Estimated by a model fitted to DFT

P-3m1 CaMg2As2(0001) on P-3m1 MgI2(0001) by ML-r2SCAN+rVV10 => work of separation per unit area 0.3 J/m2
tetragonal Nb₄O₅(100) on a tetragonal InGaP₂(112) [zincblende (110)] substrate by ML-r2SCAN+rVV10 (remark: this method failed a lab check: work of separation) => work of separation per unit area 2.32 J/m2
R-3m Ti8C5(01-12) on Pca21 PtGeSe(010) by ML-r2SCAN+rVV10 (remark: this method failed a lab check: work of separation) => work of separation per unit area 2.12 J/m2
spinel MgSc₂S₄(100) on a pyrochlore Ca₂Ta₂O₇(100) substrate by ML-r2SCAN+rVV10 => work of separation per unit area 1.89 J/m2